compound	theory	remark	static relative permittivity
amorphous La94Al6 oxynitride with 33% N	ML-DFT-r2SCAN	a learned potential made the glass	27.9
melt-quenched amorphous Si₀.₈₆Mg₀.₀₈B₀.₀₆O₀.₉₆₅N₀.₆₁₇	ML-DFT-r2SCAN	a learned potential made the glass	5.99
melt-quenched amorphous 61SnO₂–22SiO₂–17ZnO (mol%)	ML-DFT-r2SCAN	a learned potential made the glass	12.0
melt-quenched amorphous 52PbO–48SiO₂ (mol%)	ML-DFT-r2SCAN	a learned potential made the glass	12.6
melt-quenched amorphous P₀.₈₉Ta₀.₁₁O₁.₆₉₆N₀.₅₃₆	ML-DFT-r2SCAN	a learned potential made the glass	6.51
amorphous Hf61Te39 oxide	ML-DFT-r2SCAN	a learned potential made the glass	17.4
melt-quenched amorphous 63.9P₂O₅–23TiO₂–13.1SiO₂ (mol%)	ML-DFT-r2SCAN	a learned potential made the glass	6.82
melt-quenched amorphous Sb₄₇Te₃₆Sn₁₇	ML-DFT-r2SCAN	a learned potential made the glass	41.8
melt-quenched amorphous 69.5Ta₂O₅–16.9TeO₂–13.6TiO₂ (mol%)	ML-DFT-r2SCAN	a learned potential made the glass	19.9
melt-quenched amorphous 17.6La₂O₃–17.6Al₂O₃–33.8ZrO₂–31.1BaO (mol%)	ML-DFT-r2SCAN	a learned potential made the glass	17.3
melt-quenched amorphous 40.4TeO₂–33PbO–20.2SiO₂–6.4La₂O₃ (mol%)	ML-DFT-r2SCAN	a learned potential made the glass	16.9
melt-quenched amorphous 68SiO₂–26HfO₂–6MgO (mol%)	ML-DFT-r2SCAN	a learned potential made the glass	6.50
amorphous Si54Ba46 oxide	ML-DFT-r2SCAN	a learned potential made the glass	10.1
melt-quenched amorphous 61.3La₂O₃–29PbO–9.7TiO₂ (mol%)	ML-DFT-r2SCAN	a learned potential made the glass	25.0
amorphous Al85C10Ba5 oxide	ML-DFT-r2SCAN	a learned potential made the glass	8.4
melt-quenched amorphous As₄₉Ge₂₄Se₂₇	ML-DFT-r2SCAN	a learned potential made the glass	14.8
amorphous Ca73Mg27 oxide	ML-DFT-r2SCAN	a learned potential made the glass	13.1
melt-quenched amorphous 55.8TiO₂–21.2Al₂O₃–23HfO₂ (mol%)	ML-DFT-r2SCAN	a learned potential made the glass	18.8
melt-quenched amorphous Ni₁₈As₄Sb₆Te₇₂	ML-DFT-r2SCAN	a learned potential made the glass	32.1
melt-quenched amorphous Si₅₄Te₄₆	ML-DFT-r2SCAN	a learned potential made the glass	12.1
melt-quenched amorphous Si₆₄H₂₆O₁₀ (density 2.176 g/cm³)	ML-DFT-r2SCAN	a learned potential made the glass	11.4
amorphous Si94Y6 oxynitride with 62% N	ML-DFT-r2SCAN	a learned potential made the glass	7.7
melt-quenched amorphous 65In₂O₃–30Al₂O₃–5P₂O₅ (mol%)	ML-DFT-r2SCAN	a learned potential made the glass	13.2
melt-quenched amorphous Si₀.₇₈Zr₀.₁₇B₀.₀₅O₀.₇₉N₀.₇₉	ML-DFT-r2SCAN	a learned potential made the glass	8.5
melt-quenched amorphous 52.6ZnO–17.1Al₂O₃–14.5B₂O₃–15.8GeO₂ (mol%)	ML-DFT-r2SCAN	a learned potential made the glass	8.9
melt-quenched amorphous Si₂₃Te₇₇	ML-DFT-r2SCAN	a learned potential made the glass	15.1
melt-quenched amorphous 48.6HfO₂–35.4SiO₂–10.5Y₂O₃–5.5TiO₂ (mol%)	ML-DFT-r2SCAN	a learned potential made the glass	13.2
amorphous Zr70Ta17Hf7Ti6 oxide	ML-DFT-r2SCAN	a learned potential made the glass	23.0
amorphous Si56Al34Ca10 oxide	ML-DFT-r2SCAN	a learned potential made the glass	5.78
amorphous Sn32Zn31In25Si12 oxide	ML-DFT-r2SCAN	a learned potential made the glass	13.6
melt-quenched amorphous Ge₁₇Se₃₆Te₄₇	ML-DFT-r2SCAN	a learned potential made the glass	17.5
amorphous Si39Te38La23 oxide	ML-DFT-r2SCAN	a learned potential made the glass	12.9